# Estimates from a network trained on simulations for known or invented materials (not simulated directly)

Calculations on Tl6V5I12Br2Cl10 [No. 4] with ML-r²SCAN+U+rVV10 yield a distance to the next conduction band of its spin of 0.01 eV.
With ML-DFT (r2SCAN), we obtain for Ra2CdCu2HgO6 [No. 123] a distance to the next conduction band of its spin of 0.03 eV.
With ML-DFT (r2SCAN), we obtain for Na5Co2Se4Br [No. 107] a distance to the next conduction band of its spin of 0.02 eV.
With ML-DFT (r2SCAN), we obtain for Ba3IrO5 [No. 142] a distance to the next conduction band of its spin of 0.00 eV.
Calculations on Cu2FeInO4 [No. 121] with ML-DFT (r2SCAN) yield a distance to the next conduction band of its spin of 0.63 eV.
With ML-DFT (r2SCAN), we obtain for Eu3Tm2Sc3O12 [No. 36] a distance to the next conduction band of its spin of 0.00 eV.
With ML-r²SCAN+rVV10, we obtain for K2PuBr6 [P-31m] a distance to the next conduction band of its spin of 0.03 eV.
Calculations on MgNi2CoO6 [R3] with ML-r²SCAN+U yield a distance to the next conduction band of its spin of 0.12 eV.
Calculations on La2MnPtO6 [No. 12] with ML-r²SCAN+U yield a distance to the next conduction band of its spin of 0.39 eV.
Calculations on Pd2CrTiF8 [No. 2] with ML-r²SCAN+U+rVV10 yield a distance to the next conduction band of its spin of 0.24 eV.
Calculations on Tb2Ru2O7 (terbium ruthenate) [No. 227] with ML-DFT (r2SCAN) yield a distance to the next conduction band of its spin of 0.17 eV.
With ML-r²SCAN+U+rVV10, we obtain for C14H26CoLa20S2 [P-1] a distance to the next conduction band of its spin of 0.13 eV.
Calculations on CuP4O11 (copper(II) ultraphosphate) [No. 14] with ML-r²SCAN+U yield a distance to the next conduction band of its spin of 0.00 eV.
With ML-r²SCAN+rVV10, we obtain for Sr11Ce3Cr3Se4S18 [No. 160] a distance to the next conduction band of its spin of 0.01 eV.
Calculations on MnV2CoAs4O15 [No. 82] with ML-r²SCAN+U yield a distance to the next conduction band of its spin of 0.08 eV.
With ML-r²SCAN+U, we obtain for K7LiMn8F24 [No. 9] a distance to the next conduction band of its spin of 0.99 eV.